Machine-learning estimates for materials that may not exist (not simulated directly).

## Hg<sub>0.5625</sub>Cd<sub>0.3125</sub>Mg<sub>0.125</sub>S<sub>0.375</sub>Se<sub>0.625</sub>/AlAsSb (Sb content 75%) heterojunction on InP(001)
ML-HSE06 with spin–orbit coupling results
remark: this method failed a lab check
hole barrier from the first layer into the second: -0.89 eV

## orthorhombic TmSc<sub>3</sub>O<sub>6</sub>(120) slab in Aea2, no. 41
ML-r²SCAN+rVV10 results
surface energy: 1.52 J/m2

## a-Ge<sub>57</sub>Te<sub>28</sub>Se<sub>15</sub>
ML-r²SCAN+rVV10 results
remark: a learned potential made the glass
density: 5.28 g/cm³

## orthorhombic ZnGaON in Pca2<sub>1</sub>, no. 29, C atom occupying a N lattice site (C<sub>N</sub>)
ML-r²SCAN with HSE06 band edges results
remark: further charges may be stable
transition level above valence band (+1/0): 0.61 eV

## tetragonal AgZn<sub>2</sub>AlS<sub>4</sub> in I-42m, no. 121
ML-r²SCAN results
mean lattice thermal conductivity with one isotope of each element at 300 K by the Boltzmann equation in r2SCAN: 4.5 W/(m K)

## trigonal MgGe<sub>3</sub>O<sub>6</sub> in P312, no. 149
ML-r²SCAN results
bulk modulus: 120 GPa

## trigonal ordered Ba<sub>0.75</sub>Sr<sub>0.0625</sub>Ca<sub>0.1875</sub>Sn<sub>3</sub> in P31m, no. 157
ML-r²SCAN results
energy of formation: -0.48 eV/atom

## tetragonal Sr<sub>2</sub>MgGa in P4/mmm, no. 123
ML-r²SCAN results
plasma frequency: 4.23 eV